Surrogate-model predictions

## ordered Hf0.5Zr0.5O2 (space group Pc), (Ge_Hf + N_O) complex, compositionally ordered alloy
ML-predicted HSE06 results
complex binding energy for Ge_Hf⁰ + N_O⁻ -> (Ge_Hf–N_O)⁻ (energy released on pairing): 0.52 eV

## monoclinic HfO2 (space group P21/c), La on Hf's site next to a vacancy of Hf
surrogate HSE06 results
complex binding energy for neutral pair from neutral constituents (energy released on pairing): 1.35 eV

## monoclinic ZrO2, (V_O + F_i) complex
ML-HSE06 results
complex binding energy for V_O²⁺ + F_i⁰ -> (V_O–F_i)²⁺ (energy released on pairing): 0.87 eV

## 4H-SiC, (Be_Si + N_i) complex
estimated HSE06 results
complex binding energy for Fermi energy at mid-gap (energy released on pairing): 1.96 eV

## α-Al2O3 (space group R-3c), Cu on Al's site next to Mg on Al's site
ML-HSE06 results
complex binding energy for neutral pair from neutral constituents (energy released on pairing): 0.58 eV

## wurtzite AlN (space group P6_3mc), (Ag_Al + Y_Al) complex
ML-estimated HSE06 results
complex binding energy for Ag_Al⁻ + Y_Al⁰ -> (Ag_Al–Y_Al)⁻ (energy released on pairing): 0.15 eV

## wurtzite GaN (space group P63mc), C on N's site next to interstitial Mn
estimated HSE06 results
complex binding energy for C_N⁻ + Mn_i²⁺ -> (C_N–Mn_i)⁺ (energy released on pairing): 1.77 eV

## C (space group Fd-3m), (Be_C + Be_C) complex
ML-HSE06 results
complex binding energy for neutral pair from neutral constituents (energy released on pairing): 4.23 eV

## indium gallium zinc oxide InGaZnO4 (space group P2/m), (Al_In + B_Ga) complex, compositionally ordered alloy
ML-predicted HSE06 results
complex binding energy for Al_In⁺ + B_Ga⁺ -> (Al_In–B_Ga)²⁺ (energy released on pairing): 0.03 eV

## bixbyite In2O3 (space group Ia-3), (Ti_In + Cl_i) complex
estimated HSE06 results
complex binding energy for Ti_In⁺ + Cl_i⁺ -> (Ti_In–Cl_i)²⁺ (energy released on pairing): -0.06 eV

## β-Si3N4, (Al_Si + Li_i) complex
ML-predicted HSE06 results
complex binding energy for Al_Si⁻ + Li_i⁺ -> (Al_Si–Li_i)⁰ (energy released on pairing): 0.77 eV

## β-Ga2O3, arsenic on the gallium site paired with a vanadium interstitial
surrogate HSE06 results
complex binding energy for As_Ga²⁺ + vanadium_i²⁺ -> (As_Ga–vanadium_i)⁴⁺ (energy released on pairing): -1.17 eV

## α-quartz SiO2 (space group P3221), Ga on Si's site next to Zn on Si's site
ML-HSE06 results
complex binding energy for Ga_Si⁻ + Zn_Si⁰ -> (Ga_Si–Zn_Si)⁻ (energy released on pairing): 0.87 eV